Estimates, from a fitted model

For each compound: ML-estimated energy gap [eV]; ML-estimated energy of formation [eV/atom]; ML-estimated shear modulus [gigapascals]
HfSiSe<sub>4</sub>: 1.7 -1.0 22.1
Al<sub>0.65</sub>Ga<sub>0.35</sub>P: 2.4 -0.70 49.8
Cs<sub>2</sub>GeTe<sub>9</sub>As<sub>2</sub>: 0.76 -0.34 8.6
Pb<sub>0.93</sub>Ba<sub>0.07</sub>Se: 0.33 -0.60 26.0
K0.4Cs0.6Au: 2.0 -0.30 8.6
BaMnAl<sub>4</sub>O<sub>8</sub>: 4.8 -3.3 43.8
Sr<sub>2</sub>Sc<sub>2</sub>As<sub>4</sub>O<sub>11</sub>: 4.1 -2.5 29.1
cubic Cs<sub>2</sub>OsCl<sub>6</sub> (No. 225): 1.7 -1.5 6.0
Cs2Si0.4Ge0.6S3: 3.3 -1.3 7.1
Ba3K2Ge2Se8: 2.5 -1.5 12.5
InGa<sub>0.9</sub>Al<sub>0.1</sub>Cu<sub>2</sub>Te<sub>4</sub>: 1.2 -0.35 22.4
BaNa<sub>2</sub>Ti<sub>3</sub>Te<sub>5</sub>S<sub>3</sub>: 0.34 -1.3 16.1
Ga<sub>1.97</sub>Al<sub>0.03</sub>O<sub>3</sub>: 5.0 -2.3 82
Ba2TaNd0.06Sc0.94O6: 4.4 -3.6 100
PAs<sub>1.6</sub>S<sub>0.4</sub>: 1.1 -0.07 16.2
K<sub>3</sub>B<sub>6</sub>Cl<sub>0.3</sub>F<sub>0.7</sub>O<sub>10</sub>: 7.0 -2.7 32.5
hexagonal H<sub>0.6</sub>F<sub>1.4</sub> (No. 194): 6.0 -0.65 4.12
Cs<sub>3</sub>NaTiO<sub>4</sub>: 4.2 -2.3 13.5
Zn<sub>5</sub>Mg(Ga<sub>2</sub>S<sub>5</sub>)<sub>3</sub>: 3.5 -1.0 27.7
Lu<sub>3</sub>FeO<sub>6</sub>: 2.9 -3.3 73
CoAgS<sub>2</sub>: 1.0 -0.39 30.4
Ca<sub>0.6</sub>Sr<sub>2.4</sub>MoO<sub>6</sub>: 2.8 -2.9 58
Cs<sub>3</sub>TlAg<sub>2</sub>I<sub>6</sub>Br<sub>2</sub>: 2.1 -1.1 6.3
AgGa<sub>0.04</sub>Bi<sub>0.96</sub>W<sub>2</sub>O<sub>8</sub>: 2.9 -1.8 38.5
orthorhombic BiSF (No. 62): 1.8 -1.3 21.4
Y<sub>2</sub>Zn<sub>2</sub>O<sub>5</sub>: 4.2 -3.0 57
K<sub>2.7</sub>Na<sub>0.3</sub>Ta<sub>2</sub>AsO<sub>11</sub>: 4.1 -2.3 28.7
K2MgS2: 3.9 -1.5 12.5
Rb6Y3Ag5Cl20: 4.4 -2.0 8.8
CsYSiS<sub>4</sub>: 3.8 -1.7 14.5
Cd<sub>0.07</sub>In<sub>0.93</sub>Te<sub>0.1</sub>As<sub>0.9</sub>: 0.53 -0.28 25.5
Rb2OsI6: 1.2 -0.77 5.4